Machine-learned estimates follow: all values approximate what the named method would give, and none is a calculation or measurement. Some random noise has been added.

Entry for the (N_F–Sc_i) defect complex in fluorite CaF2: surrogate hybrid DFT (HSE06) binding energy (positive if they attract) (between neutral defects) = 6.4 eV.
For the interface segregation energy (lowest-energy interface site minus semiconductor bulk site) of an interstitial vanadium atom at an interface site in the ruthenium/germanium (111) stack (remark: an idealized interface), surrogate DFT (r2SCAN) yields -2.3 eV.
The surrogate r2SCAN+rVV10 number for the relaxed work of adhesion of a film of platinum (111) on rhenium trioxide-structured rhenium trioxide (110) with nitrogen impurities at 1.0e15 cm⁻² at the interface (remark: this method has passed no lab check, and failed one on pairs that react) is 0.6 J/m^2.
We report the surrogate hybrid DFT (HSE06) binding energy (drop in energy from two distant neutral defects to one neutral pair) for monolayer molybdenum disulfide with chlorine on the S sublattice sitting right next to the Be_Mo substitutional defect as 2.74 eV.
The surrogate DFT (r2SCAN) functional places the segregation energy (dopant energy at the best interface site minus that inside the semiconductor) for the lanthanum/germanium (111) heterointerface hosting substitutional gallium (remark: an idealized interface) at -1.6 eV.
What does surrogate DFT (r2SCAN) give for the segregation energy (minimum dopant energy over interface sites minus its energy within the semiconductor) of a single nitrogen atom replacing Si at the interface between Au₃Zn and silicon (111) (remark: an idealized interface)? -1.9 eV.
Estimated binding energy (positive if they attract) (between neutral defects) for the complex formed by boron replacing silicon and a tantalum interstitial defect in zinc-blende SiGe (F-43m, No. 216, ordered alloy structure) (surrogate hybrid DFT (HSE06)): 1.55 eV.
Entry for Cr on Si's site next to Te on C's site in 3C-SiC (F-43m): surrogate hybrid DFT (HSE06) binding energy (positive if they attract) (between neutral defects) = about 1.90 eV.
In surrogate hybrid DFT (HSE06), the binding energy for neutral pair from neutral constituents (positive = bound) associated with a copper–vacancy defect pair (Cu_Si–V_Si) in zinc-blende SiGe (an ordered alloy) is 1.02 eV.
For the H_O–Cᵢ complex in ordered Hf₀.₅Zr₀.₅O₂ (Pc, no. 7, chemically ordered alloy), the binding energy E_b for neutral defects (positive means attraction) at the surrogate hybrid DFT (HSE06) level of theory is 1.1 eV.
For the pair binding energy (neutral defects, energy cost of separating the pair) of a substitutional Sb impurity at the O site adjacent to a substitutional Sr impurity at the Si site in alpha-quartz SiO2, surrogate hybrid DFT (HSE06) yields 6.9 eV.
We consider a single antimony atom replacing Ge at an interface site in the dinickel germanide (Co2Si type)/germanium (110) stack (remark: an idealized interface), for which the surrogate DFT (r2SCAN) segregation energy per dopant atom is -1.2 eV.
Surrogate hybrid DFT (HSE06) predicts the binding energy (positive if they attract) (between neutral defects) for a Sn_Zr-Co_i pair in zircon (ZrSiO4) to be 1.24 eV.
Q: What is the surrogate DFT (r2SCAN) dopant segregation energy (positive if the dopant prefers the semiconductor interior to every interface site) for an interface between Mo₃Ge and SiGe (110) containing boron occupying one Si site (remark: an idealized interface)? A: -1.0 eV.
Going by surrogate hybrid DFT (HSE06), the Eb for neutral pair from neutral constituents (positive means attraction) for the Be–Mn complex (Be_Ti–Mn_i) in anatase (TiO2) should be 4.4 eV.
